Estimated by a model fitted to DFT

beta-SiC, complex of P at a site normally held by Si and the Ga-on-Si substitution at nearest-neighbour separation
functional: estimated HSE06
charge-neutral pair binding energy: 2.49 eV

C in Fd-3m, single Ni interstitial in the first coordination shell of one Al atom in place of a host C atom
functional: ML-predicted HSE06
E_B (neutral): 3.29 eV

wurtzite BeO, Zn replacing a Be atom beside N replacing an O atom
functional: ML-predicted HSE06
binding energy associated with N_O(+2) + Zn_Be(+1) → N_O–Zn_Be(+3): 0.04 eV

bulk hexagonal BN, titanium substituting for boron paired with an extra, interstitial carbon atom
functional: estimated HSE06
binding energy, neutral complex from neutral partners: 1.93 eV

θ-Al2O3, Li_i-N_i pair
functional: estimated HSE06
fixed-charge binding energy (q = +2): -0.39 eV

wurtzite GaN, Cd_Ga-Ga_N pair
functional: ML-estimated HSE06
binding energy (positive if they attract) (Cd_Ga(-1) + Ga_N(0) → Cd_Ga–Ga_N(-1)): 0.41 eV

diamond-cubic Ge in Fd-3m, P on Ge's site next to interstitial Cl
functional: ML-estimated HSE06
energy lowering upon pairing, P_Ge(+1) + Cl_i(0) + e⁻ → P_Ge–Cl_i(0): 0.68 eV

B4 ZnO, nearest-neighbour pair of an interstitial Ni atom and substitutional Hf on the Zn site
functional: surrogate HSE06
fixed-charge binding energy for Hf_Zn(+2) + Ni_i(+2) → Hf_Zn–Ni_i(+4): -1.9 eV

alpha-quartz SiO2, interstitial Li next to interstitial N
functional: estimated HSE06
binding energy (positive if they attract) (Li_i(+1) + N_i(+2) → Li_i–N_i(+3)): -1.64 eV

hafnon, HfSiO4, complex of substitutional Sn on the Si site and Ta at a site normally held by Si at nearest-neighbour separation
functional: ML-estimated HSE06
pair binding energy at total charge +1: 0.02 eV

β-Ga2O3, S on the O site paired with a Na atom at an interstitial site
functional: ML-HSE06
energy lowering upon pairing, S_O(+2) + Na_i(+1) → S_O–Na_i(+3): -0.5 eV

monoclinic HfO2 in P21/c, Cd atom occupying a Hf site paired with a Li atom at an interstitial site
functional: ML-predicted HSE06
complex binding energy for total charge -1: 1.03 eV

wurtzite AlN, Si_Al-Sn_Al complex
functional: ML-predicted HSE06
binding energy when E_F lies at the valence band's top: -0.5 eV

β-Si3N4, nearest-neighbor pair of a Ga atom occupying a Si site and Br replacing a N atom
functional: ML-estimated HSE06
binding energy with pair and constituents neutral: 3.7 eV

A-type La2O3, Fe_La substitution next to Zr at a La site
functional: ML-predicted HSE06
E_B (neutral): 2.4 eV

sphalerite-type CdTe, complex of Ca replacing a Cd atom and a Ge atom occupying a Cd site
functional: estimated HSE06
Fermi-level-dependent binding energy at the conduction band's bottom: 0.17 eV

diamond cubic Si in Fd-3m, nearest-neighbour configuration of Pd occupying one Si site and a single Li atom replacing Si
functional: ML-estimated HSE06
pair binding energy at total charge -1: 2.03 eV

bulk 2H-MoS2, Mg at a Mo site next to a F_i interstitial
functional: ML-estimated HSE06
fixed-charge binding energy for Mg_Mo(-2) + F_i(-1) → Mg_Mo–F_i(-3): -0.36 eV

2H-WS2, Ti_W-Zr_W complex
functional: ML-estimated HSE06
association energy for Ti_W(-1) + Zr_W(0) → Ti_W–Zr_W(-1): 0.24 eV

zinc-blende GaAs in F-43m, C on As's site next to F on As's site
functional: ML-predicted HSE06
complex binding energy for total charge 0: 0.43 eV

tetragonal SrTiO3, substitutional Mg on the Ti site next to Sn at a site normally held by Ti
functional: estimated HSE06
equilibrium binding energy at the conduction band's bottom: -0.11 eV

monoclinic ZrO2, C_O substitutional defect with Cd at a site normally held by Zr as its nearest neighbour
functional: ML-HSE06
binding energy with pair and constituents neutral: 5.49 eV

zinc-blende GaP in F-43m, Zr replacing a Ga atom paired with interstitial Cl
functional: estimated HSE06
complex binding energy, Zr_Ga(0) + Cl_i(-1) → Zr_Ga–Cl_i(-1): 0.68 eV

HfZrO4 in Pc, Ba on Zr's site next to interstitial K, an ordered alloy
functional: ML-estimated HSE06
stabilization energy of the pair in Ba_Zr(-2) + K_i(+1) → Ba_Zr–K_i(-1): 0.61 eV

quartz-type GeO2, substitutional Hf on the Ge site and one S atom in place of a host O atom side by side
functional: ML-estimated HSE06
binding energy (positive if they attract) (Hf_Ge(0) + S_O(+2) → Hf_Ge–S_O(+2)): 0.6 eV

zinc-blende InP, single La atom replacing In adjacent to a single Si atom replacing In
functional: ML-HSE06
fixed-charge binding energy for La_In(0) + Si_In(+1) → La_In–Si_In(+1): 0.15 eV

sphalerite ZnTe, vacancy of Zn next to interstitial Li
functional: ML-predicted HSE06
binding energy (positive if they attract) (between neutral defects): 2.58 eV

tetragonal rutile SnO2, Na_Sn-S_O complex
functional: ML-predicted HSE06
binding energy (positive if they attract) (Fermi level at the valence band's top): 5.48 eV

In0.5Ga0.5As, with In and Ga in alternate (001) planes (the real alloy is mostly random), Ca on Ga's site next to P on Ga's site
functional: ML-predicted HSE06
binding energy evaluated at mid-gap: 0.71 eV